Surrogate-model predictions

Task: estimate the ML-predicted r2SCAN+rVV10 result for Ti3AlC (110) grown on TiAl3 (001).
Answer: work per unit area to separate the interface into two free surfaces 3.64 J m⁻²

Task: estimate the ML-predicted r2SCAN+rVV10 result for Mg (10-10) grown on HfB12 (110).
Answer: work per unit area to separate the interface into two free surfaces 2.76 J m⁻²